Predictions of a model fitted to DFT for known or invented materials.

Compound; Symmetry; Theory; mh* [m_0]
triclinic C16H20N8O8Hf; P-1, #2; ML-r²SCAN+rVV10; 12.5